Neural-network predictions (not calculations).

Pt5InAs [P4/mmm] / ML-PBEsol + SOC / intrinsic resistivity at 300 K: 20 μΩ·cm
Ti4RhB6 [P-6m2] / ML-r²SCAN / intrinsic resistivity at 300 K: 37 μΩ·cm
Ta10NiIr [C2/m] / ML-GGA-PBEsol / intrinsic resistivity at 300 K: 33 μΩ·cm
Hf2GaAs3 [P-4m2] / ML-r²SCAN / intrinsic resistivity at 300 K: 32 μΩ·cm
TbHoAlAgBiPd [Cm] / ML-r²SCAN / intrinsic resistivity at 300 K: 48 μΩ·cm
YNbAl2C4 [P21/m] / ML-r²SCAN / intrinsic resistivity at 300 K: 42 μΩ·cm
Au2CSe [P-31m] / ML-r²SCAN / intrinsic resistivity at 300 K: 26 μΩ·cm
Li2PtIn [F-43m] / ML-PBEsol + SOC / intrinsic resistivity at 300 K: 9 μΩ·cm